ML-r²SCAN+rVV10 gives La3YBi4 (P4/mmm) a resistivity times mean free path of 156 ×10⁻¹⁶ Ω m².
ML-r²SCAN shifted to the HSE06 gap predicts that NaHCl2 (Pnnm) has an estimated onset above band gap of 0.08 eV.
ML-r2SCAN predicts that Zn3Ga5 (Cmcm) has an interband ε2 (1.25 eV) of 72.
ML-r²SCAN+rVV10 predicts that Ag3TaS4 (P1) has a hole density of states mass of 1.7 m_e.